These calculated values have been blurred a little, so none is exact

Within approximate DFT-r2SCAN, migration of the hafnium interstitial in ZrO2 [No. 14] (monoclinic, +2 charge state) is found to have a migration barrier along [1 0 0] of 2.08 eV.
A defect pair of a substitutional iron impurity at the gallium site and a substitutional tin impurity at the gallium site in GaN was studied in approximate DFT-HSE06, where its Eb for (Fe_Ga–Sn_Ga)^{+1} from Fe_Ga^{0} + Sn_Ga^{+1} (energy cost of separating the pair) equals -0.34 eV.
A defect pair of a substitutional tin impurity at the silicon site and a missing oxygen atom in α-quartz SiO2 [No. 154] was studied in approximate DFT-HSE06, where its Eb for (Sn_Si–V_O)^{0} from Sn_Si^{0} + V_O^{0} (energy cost of separating the pair) equals 1.71 eV.
Within approximate DFT-HSE06, a defect pair of a substitutional arsenic impurity at the silicon site and a substitutional chlorine impurity at the carbon site in 4H-SiC is found to have an Eb for (As_Si–Cl_C)^{+2} from As_Si^{+1} + Cl_C^{+1} (energy cost of separating the pair) of 0.83 eV.
Within approximate DFT-HSE06, C on Al's site next to a vacancy of Al in alpha-Al2O3 [R-3c] is found to have an ε(+2/+1) − Ev of 0.37 eV.
A defect pair of a substitutional titanium impurity at the hafnium site and hydrogen in an interstitial position in HfO2 [No. 29] was studied in approximate DFT-HSE06 (remark: some electrons of Ti_Hf–H_i(-6) may be the host's own; Ti_Hf–H_i(-6) may not be converged), where its Eb for (Ti_Hf–H_i)^{-6} from Ti_Hf^{-2} + H_i^{-1} + 3 e⁻ (energy cost of separating the pair) equals 0.79 eV.
Within approximate DFT-HSE06, Al on Si's site next to interstitial O in diamond cubic Si [Fd-3m] is found to have an Eb for neutral pair from neutral constituents (energy cost of separating the pair) of -0.23 eV.
A defect pair of a substitutional hafnium impurity at the aluminum site and a substitutional oxygen impurity at the nitrogen site in AlN was studied in approximate DFT-HSE06, where its Eb for (Hf_Al–O_N)^{+2} from Hf_Al^{+1} + O_N^{+1} (energy cost of separating the pair) equals -1.08 eV.